Approximate values: calculated results with some random noise added.

Entry for BaH<sub>2</sub>(001) [Pnma] on top of La<sub>2</sub>O<sub>3</sub>(0001) [P-3m1]: approximate r2SCAN+rVV10 with HSE06 band edges barrier height for holes going from BaH<sub>2</sub> to La<sub>2</sub>O<sub>3</sub> = about 1.3 eV.
If approximate r2SCAN is used for V<sub>Zn</sub>–F<sub>O</sub> in OZn, the resulting relative energy of the most stable configuration found at 4.57 Å separation (q = -1, closest pair set to zero) is 1.0 eV.
For the barrier height for electrons going from CsH to LuNbO<sub>4</sub> for LuNbO<sub>4</sub>(110) [C2/c] on top of CsH(100) [Fm-3m], the approximate r2SCAN+rVV10 with HSE06 band edges value is 0.76 eV.
Property: barrier height for holes going from MoS<sub>2</sub> to InSe; system: InSe on MoS2 (remark: this method failed a lab check: barrier for holes); approximate r2SCAN+rVV10 with HSE06 band edges value: about 0.1 eV.
Our approximate HSE06 estimate of the E<sub>bind</sub> for (W<sub>Hf</sub>-V<sub>Hf</sub>)′′′′ formed from W<sub>Hf</sub><sup>×</sup> + V<sub>Hf</sub>′′′′ (positive means attraction) for V<sub>Hf</sub>–W<sub>Hf</sub> in m-HfO<sub>2</sub> (remark: W_Hf–v_Hf(-4) may not be converged; W_Hf–v_Hf can rearrange into a lower defect; v_Hf(-4) may not be converged) is -0.4 eV.
Going by approximate r2SCAN, the E<sub>bind</sub> for (Ge<sub>Zr</sub>-Ge<sub>Zr</sub>)<sup>•</sup> formed from Ge<sub>Zr</sub><sup>×</sup> + Ge<sub>Zr</sub><sup>•</sup> (positive means attraction) for Ge on Zr's site next to Ge on Zr's site in monoclinic ZrO2 (P21/c) should be about 0.1 eV.
Modelling substitutional Te on Ge or Si sites at the Ge/Si(001) interface (2D concentration of 1.69×10¹⁴ atoms per cm²) with approximate r2SCAN, one finds that the segregation energy relative to bulk silicon is 0.03 eV.
The predicted segregation energy from bulk AlN for interfacial B occupying Al or Ga lattice sites in the AlN/GaN(0001) heterostructure (2D concentration of 0.71×10¹⁴ atoms per cm²), using approximate r2SCAN, is -0.52 eV.
